# Neural-network predictions for known or invented materials (not calculations)

When WN/CdS(000-1) is calculated with ML-r²SCAN, the areal energy density of the interface is -0.9 J/m².
We ran ML-r²SCAN on VZn3 on β-Ga2O3(001) and found that its areal energy density of the interface is 1.2 J/m².
When YS on InAlP2(001) is calculated with ML-r²SCAN, the areal energy density of the interface is 0.0 J/m².
When CaGe/InGaP2(001) is calculated with ML-r²SCAN, the areal energy density of the interface is -0.4 J/m².